monolayer WSSe (S side down) on Cu(111) by ML-r²SCAN+rVV10 => unrelaxed W_sep 0.84 J m⁻²
Pnma BiF3(100)/P2_1/c ZrO2(110) by ML-r²SCAN+rVV10 (remark: this method failed a lab check) => W_sep 1.53 J m⁻²
amorphous MgO/Al2O3-doped SiO2 (14.4 mol% MgO and 2.6 mol% Al2O3) by ML-DFT-r2SCAN (remark: a learned potential made the glass) => static dielectric constant 4.64
In6Si4Ni3Ge2Au9 in P2_1/c by ML-DFT-r2SCAN => G 30.5 GPa
Ho5In3 in I4/mcm, neutral In vacancy, In-rich by ML-DFT-r2SCAN => formation energy E_f 2.35 eV
MoRuPtGa intermetallic in I-4m2 by ML-DFT-r2SCAN => plasma frequency 4.30 eV
amorphous Ta72B10Ba9Si9 by ML-DFT-r2SCAN (remark: a learned potential made the glass) => mass density 12.63 g/cm^3
GdRu2P2 (gadolinium ruthenium phosphide) in I4/mmm by ML-DFT-r2SCAN => enthalpy of formation -1.12 eV/atom